{"compound": "RuNbS4", "space_group": "C2/m, no. 12", "system": "interstitial niobium diffusion, ion charge: 1, path: the easiest", "method": "ML-HSE06 on a learned potential's paths", "barrier height for migration [eV]": 0.94}
{"compound": "Ni2P contact on GaN (10-10)", "method": "ML-r²SCAN with HSE06 band edges", "remark": "this method failed a lab check", "barrier height Φ_Bn [eV]": 0.93}
{"compound": "non-crystalline Si0.67Y0.25Al0.08O0.597N0.825", "method": "ML-r²SCAN with HSE06's shift", "remark": "a learned potential made the glass; this method failed a lab check", "estimated Tauc gap [eV]": 4.50}
{"compound": "BeCo on Ge(001)", "method": "ML-r2SCAN", "interface energy per unit area [J m-2]": 0.96}
{"compound": "P21/m HfS3 (001)/P63/mmc ScIn3C3 (10-14) heterostructure, lattice match 2", "method": "ML-r²SCAN+rVV10 with HSE06 band edges", "ΔE_v (HfS3 relative to ScIn3C3) [eV]": -1.28}
{"compound": "HfAg2CaO4(010)", "space_group": "C2/m, no. 12", "system": "from the bulk band edges", "method": "ML-r2SCAN", "VBM depth below vacuum [eV]": 4.85}
{"compound": "In2ZnCa2", "space_group": "C2/m, no. 12", "method": "ML-r2SCAN", "free-carrier plasma frequency [eV]": 3.70}
{"compound": "AlGaLaCa", "space_group": "F-43m, no. 216", "method": "ML-r2SCAN", "bulk modulus K [GPa]": 47.7}
{"compound": "Al (001) deposited on baddeleyite-type ZrO2 (−111)", "method": "ML-r²SCAN+rVV10", "remark": "this method failed a lab check", "work of separation W_sep [J m-2]": 1.08}
{"compound": "La6GaBN4", "space_group": "P63/mmc", "system": "(10-12) surface", "method": "ML-r2SCAN", "surface energy per unit area [J m-2]": 0.82}
{"compound": "InMg2LiSb4", "space_group": "Pc, no. 7", "system": "In_{i} center", "method": "ML-r²SCAN+rVV10 with HSE06 band edges", "remark": "further charges may be stable", "ε(+/0) − E_v [eV]": 0.91}
{"compound": "AuCu contact on Cd2SeTe (110)", "method": "ML-r2SCAN", "interface energy per unit area [J m-2]": 0.72}
{"compound": "Bi10S3O24", "space_group": "C2", "system": "interstitial H, in the growth that favours it most", "method": "ML-r²SCAN with HSE06 band edges", "remark": "further charges may be stable", "defect formation energy with E_F halfway between the VBM and CBM [eV]": 0.31}
{"compound": "Ra3Sb3BrCl2O6", "space_group": "Cc", "method": "ML-HSE06", "estimated energy band gap [eV]": 3.38}
{"compound": "Pb3AgPd5(10-10)", "space_group": "P63/mcm, no. 193", "method": "ML-r2SCAN", "electron work function [eV]": 4.28}
{"compound": "InCuBaS2Se", "space_group": "Cmcm, no. 63", "system": "Vac_{Se} center, in the growth limit that most favours this defect", "method": "ML-r²SCAN+rVV10 with HSE06 band edges", "remark": "further charges may be stable", "defect formation energy with E_F halfway between the VBM and CBM [eV]": 1.51}